Neither calculated nor measured, every value below is a machine-learned model's estimate of what the named method would find. Some random noise has been added.

[surrogate r2SCAN] The segregation energy per atom (most stable interface position minus a position inside the semiconductor) for interstitial C placed at the NbPt2-on-SiGe(110) interface (remark: an idealized interface) is about -1.6 eV.
As for an interstitial Cu atom paired with an interstitial vanadium atom at nearest-neighbour distance in zircon, ZrSiO4, the neutral-pair binding energy (positive when the pair is more stable than its separate neutral parts) with surrogate HSE06 comes out at 0.3 eV.
Applied to a layer of Ag(111) on a substrate of anti-rutile-type Ti2N(101) with a sheet density of 6.2e14 S atoms per cm² sandwiched between them (remark: this method has passed no lab check, and failed one on pairs that react), surrogate r2SCAN+rVV10 gives the relaxed interfacial work of separation as about 0.8 J/m2.
In the case of the Cu_i defect in the first coordination shell of a single Sb atom replacing Ge in germanium (remark: all defects neutral), the defect-defect binding energy from surrogate HSE06 is 0.2 eV.
With surrogate r2SCAN, the segregation energy (dopant energy at the best interface site minus that inside the semiconductor) for C at a site normally held by Si at the plane of contact between ScGa2 and Si(001) (remark: an idealized interface) is -1.4 eV.
The relaxed separation energy per unit area for an interface holding F at 0.20 monolayer coverage between Sn(100) and rhombohedral MoB2-type MoB2(10-14) (remark: not checked against measurements), according to surrogate r2SCAN, is 0.9 J/m².
For Pd(111) bonded to rutile-type RuO2(110) with C at 1/2 monolayer coverage in between (remark: not checked against measurements), we find the surrogate r2SCAN impurity-modified work of separation to be 2.1 J/m2.
Within surrogate HSE06, the neutral-state binding energy for a defect pair in wurtzite AlN with interstitial Fe next to B at a site normally held by Al comes to 1.9 eV.
This section concerns F at an interstitial site held at a cluster of one Mg substituted next to a vacancy in Ge, whose attachment energy (one extra neutral interstitial joining a neutral cluster, positive if bound) in surrogate HSE06 is 2.28 eV.
In surrogate r2SCAN+rVV10, the interfacial work of separation (both surfaces relaxed, impurity retained by the one that binds it more strongly) associated with an overlayer of K(110) on rock salt-type MgO(110) with H at a coverage of 1.33 ML at the buried interface (remark: this method failed a lab check: a work of adhesion's change between two substrates) is 1.58 J/m2.
As for cubic BN containing a single B interstitial and the Mn_B substitutional defect as nearest neighbours, the binding energy (neutral pair relative to its separate neutral parts, positive if bound) with surrogate HSE06 comes out at 0.56 eV.
What does surrogate r2SCAN+rVV10 give for the relaxed film-substrate work of separation of Sb(0001) in contact with Fe2P-type Pd2Si(11-21) across an interface containing 11.3 atoms/nm² of S (remark: this method has passed no lab check, and failed one on pairs that react)? 0.5 J/m2.
Entry for one Sn atom in place of a host Ge atom at the Sn/Ge(111) interface (remark: an idealized interface): surrogate r2SCAN dopant segregation energy = -0.1 eV.
Surrogate r2SCAN relaxed work of separation (impurity left on the energetically preferred surface) for the Sn(100)/NbO(110) (niobium monoxide structure) interface after the addition of 12.0 atoms of Cl per square nanometre (remark: not checked against measurements): 0.4 J/m2.
Evaluating the dopant segregation energy (positive if the dopant prefers the semiconductor interior to every interface site) for an interface between CuSe2 (relaxed from COD 4105298) and Si(001) containing substitutional Mg (remark: an idealized interface) with surrogate r2SCAN gives about -3.02 eV.
